Estimates, from a fitted model

Columns: ML-estimated energy gap [eV]; ML-estimated polycrystalline Young's modulus [GPa]
Rb₁.₈Cs₀.₂Hg₂PdBr₈ is 2.21, 18
GeP2 is 1.47, 76
Nb₀.₀₃Ta₁.₉₇PdS₆ is 0.80, 65
Rb₃PSe₄ (P4̄3m, cubic) is 2.55, 15
FeRbAsSe₃ is 1.13, 23
Ta₂Sr₂Ba₂O₉ is 4.48, 120
NaCr0.8B0.2S2 (I-42d) is 1.50, 67
Cs3Ta2AsSe11 is 1.48, 22
Rb5Li6(AsO2)11 is 4.15, 38
CsBiTe2 is 0.54, 37
Sr3Bi(VO4)3 is 2.64, 90
CaGd₃₈O₅₈ is 5.69, 150
V₃S₀.₁O₄.₉ is 0.39, 210
W0.5Ge0.5S2 is 1.65, 59
IrSb₁.₉Ge₀.₁ is 0.59, 180
FeLa₂SrO₅ is 1.68, 140
Na2Al6Zn3Se4S9 is 3.54, 53
Ba10.8Sr0.2Os4O24 is 0.75, 100
PrTeBrO₃ is 3.67, 61
Ag₃Co₅K₃O₃F₁₀ is 3.22, 70
EuHBr₀.₉₇I₀.₀₃ is 2.41, 51
AgZnP2H5O9 is 4.63, 52
Ce₄Ga₀.₈In₀.₂SbS₉ is 1.96, 70
In0.4Ga0.6AgTe2 is 1.15, 44